Surrogate-model predictions

We ran ML-r2SCAN+rVV10 on an Au (110)/monoclinic MoO₂ (101̄) stack and found that its ideal work of separation (W_sep) is 0.78 J/m².
We ran ML-r2SCAN+rVV10 on a ZnO (0001)A/AlN (0001)A stack and found that its ideal work of separation (W_sep) is 3.3 J/m².
We ran ML-r2SCAN+rVV10 on a Sb₂Se₃ (101)/Tb₂O₂Te (103) stack and found that its ideal work of separation (W_sep) is 0.52 J/m².
When a LaPb₃ (111)/CdCl₂ (0001) stack is calculated with ML-r2SCAN+rVV10 (remark: this method failed a lab check: work of separation), the ideal work of separation (W_sep) is 0.28 J/m².